Machine-learning estimates, not calculations

When P migration by the interstitial mechanism in Y2O3 (Ia-3) (bixbyite, charge -1) is calculated with surrogate r2SCAN, the activation energy for migration is 1.34 eV.